Surrogate-model predictions

diamond-cubic germanium, As<sub>Ge</sub>-Zn<sub>Ge</sub> complex by ML-HSE -> association energy for As<sub>Ge</sub>[+] + Zn<sub>Ge</sub>[2−] -> (As<sub>Ge</sub>–Zn<sub>Ge</sub>)[−] (positive if bound) 0.87 eV
rutile tin dioxide, Mg<sub>Sn</sub>-H<sub>i</sub> complex by estimated HSE -> association energy for neutral pair from neutral constituents (positive if bound) 2.97 eV
wurtzite GaN (P63mc), Ge on Ga's site next to interstitial Ni by ML-HSE -> association energy for E<sub>F</sub> at the VBM (positive if bound) -1.23 eV
4H-silicon carbide (P6<sub>3</sub>mc), F<sub>C</sub>-S<sub>C</sub> complex by ML-HSE -> association energy for F<sub>C</sub>[−] + S<sub>C</sub>[0] -> (F<sub>C</sub>–S<sub>C</sub>)[−] (positive if bound) 1.66 eV